Compound & Space group & Method & Result \\
\hline
RbCaBe$_2$(BO$_3$)$_2$F (0001) & P-31c & ML-r²SCAN & specific surface energy 0.43 J/m2 \\
Sr$_2$Pa$_2$O$_5$Se$_2$ & I4/mmm & ML-r²SCAN0 & low-frequency dielectric constant 15.9 \\